Surrogate-model predictions

crystal & symmetry & system & theory & remark & result \\
\hline
m-HfO2 & - & C on Hf's site next to Sn on Hf's site & surrogate HSE06 & shallow levels aren't counted & ε(+2/+1) above the valence band maximum 0.46 eV \\
α-Al2O3 & - & Li substituting for Al paired with the P-on-O substitution at nearest-neighbour distance & ML-estimated HSE06 & - & complex binding energy, Li_Al(0) + P_O(+3) → Li_Al–P_O(+3) 5.57 eV \\
3C-SiC & - & In_Si–V_Si complex in the 0 charge state & estimated r2SCAN & - & migration barrier 5.95 eV \\
quartz-type GeO2 & - & nearest-neighbour configuration of Sc at a site normally held by Ge and interstitial H & estimated HSE06 & - & binding energy when E_F lies at the host's own trapped hole's level -0.01 eV \\
monoclinic ZrO2 & P21/c & Mg on Zr's site next to Zn on Zr's site & ML-estimated HSE06 & shallow levels aren't counted & transition level above valence band (-2/-4) 2.07 eV \\
diamond cubic Si & Fd-3m & silver replacing a silicon atom paired with silver in place of one silicon atom & ML-HSE06 & - & pair binding energy (Ag_Si(-1) + Ag_Si(0) → Ag_Si–Ag_Si(-1)) 1.82 eV \\
beta-Si3N4 & - & As on N's site next to Ti on Si's site & ML-estimated HSE06 & - & Fermi-level-dependent binding energy at the conduction band's bottom 0.41 eV \\
Hf0.5Zr0.5O2 in hafnia's polar orthorhombic form, with Hf and Zr in alternate (001) planes & - & Mg_Zr-V_Hf pair & ML-HSE06 & shallow levels aren't counted & depth of the 0/-1 level below the CBM 4.19 eV \\